Machine-learned estimates follow: all values approximate what the named method would give, and none is a calculation or measurement. Some random noise has been added.

For the relaxed interfacial work of separation of the interface between Mo(110) and Si-terminated CoSi(111) containing an amount of fluorine equivalent to 0.21 ML (remark: not checked against measurements), surrogate r²SCAN yields about 2.37 J/m2.
For a missing O atom complexed with Bi substituting for O (VO–BiO) in θ-Al2O3 (C2/m, No. 12), surrogate HSE gives the E_bind for neutral defects (energy cost of separating the pair) as 3.23 eV.
Density functional theory with surrogate r²SCAN puts the interfacial work of separation (both surfaces relaxed, impurity retained by the one that binds it more strongly) for the CuPd(110)/La₂SiO₅(1̄01) boundary decorated with manganese at a dose of 2.8e14 cm^-2 (remark: not checked against measurements) at 0.93 J/m2.
What does surrogate r²SCAN+rVV10 give for the work of separation (relaxed separated slabs minus the joined interface, per unit area, with the impurity on its preferred side) of the Au(111)/AlF₃(112̄0) boundary decorated with sulfur impurities at 3.6e14 cm⁻² (remark: this method failed a lab check: a work of adhesion's change between two substrates)? about 0.3 J/m2.
For a system consisting of the Au(111)/Ti-terminated Ti₂SC(0001) stack with 2/3 ML of oxygen between the layers (remark: not checked against measurements), the surrogate r²SCAN film-substrate work of separation (including relaxation, with the impurity remaining on the surface where it is more stable) is about 0.08 J/m2.
The table lists the surrogate HSE binding energy (positive if they attract) (between neutral defects) for Fe on Ge's site next to Zr on Si's site in zinc-blende SiGe (F-43m, an ordered alloy) as about 1.6 eV.
The entry for the hydrogen interstitial at the buried interface of Na (bcc)-covered Si(100) (remark: an idealized interface) records the surrogate r²SCAN segregation energy (final minus initial energy as the dopant leaves the semiconductor interior for the best interface site) as -1.5 eV.
According to surrogate r²SCAN, the bulk-to-interface transfer energy (dopant energy at the best interface site minus that in the semiconductor) for aluminum at a site normally held by Si where Er₃Si₅ meets Si(110) (remark: an idealized interface) equals -1.2 eV.
For reference, the surrogate HSE overall binding energy for the vacancy-dopant cluster N2In2V in diamond cubic Si (Fd-3m) (remark: all defects neutral) is 7.44 eV.
